Surrogate-model predictions

{"compound": "SiC", "space_group": "P63mc", "system": "As migration by the interstitial mechanism, 4H, charge -1", "method": "surrogate HSE06", "migration barrier [eV]": 1.85}